Machine-learning estimates, not calculations

compound; method; remark; work of separation [J/m²]
BiGaO₃(100) (Pcca) on top of aluminum tantalate (010) (Pbcn); surrogate r2SCAN+rVV10; -; 1.43
silver(110) (Fm3̄m) on top of copper gallium oxide (011̄2) (R3̄m); surrogate r2SCAN+rVV10; this method failed a lab check: work of separation; 0.99